Approximate values: calculated results with some random noise added.

The approximate HSE06 value of the metastable (0/-) acceptor level above the valence band for the point defect H_i in zinc-blende CdTe is about 0.7 eV.
Using approximate r²SCAN, we find that the metastable (-/2-) double acceptor level above the valence band for C_N–F_i in hexagonal GaN (remark: C_N–F_i can rearrange into a lower defect) is about 0.35 eV.
The approximate r²SCAN prediction for the metastable (0/-) acceptor level above the valence band of Cd_Ga–V_Ga in hexagonal GaN (remark: Cd_Ga–v_Ga(0) can rearrange into a lower defect; the host may rearrange around Cd_Ga–v_Ga(0); Cd_Ga–v_Ga can rearrange into a lower defect) is about 0.69 eV.
Property: metastable (7+/6+) transition level above the valence band; system: S_O–Ga_i in β-Ga2O3 (remark: S_O–Ga_i(+7) may not be converged); approximate HSE06 value: about 1.55 eV.
Question: For Al on Zr's site next to Y on Zr's site in HfZrO4 (Pc, an ordered alloy), what is the metastable (-/2-) double acceptor level above the valence band in approximate HSE06? Answer: 1.31 eV.
Our approximate HSE06 estimate of the metastable (0/-) acceptor level above the valence band for C_Si–F_i in diamond cubic Si is 1.1 eV.
If you need the metastable (+/0) donor level above the valence band for Hf_Al–V_Al in rhombohedral LaAlO3 (R-3c) (remark: the host may rearrange around Hf_Al–v_Al(+1)), approximate PBE0 gives 1.51 eV.
With exchange and correlation described by approximate r²SCAN, the metastable (3+/2+) triple donor level above the valence band for C_O–Zr_Ga in β-Ga2O3 is 0.8 eV.
In approximate HSE06, the metastable (-/2-) double acceptor level above the valence band associated with In_Hf–Lu_Hf in m-HfO2 is 0.83 eV.
